K8Pd6Se13 (R-3m); ML-r²SCAN; E_form -0.87 eV per atom
Pt3Sn(111)–single-layer ZrS2 interface; ML-r²SCAN+rVV10; unrelaxed separation energy per unit area 1.05 J/m2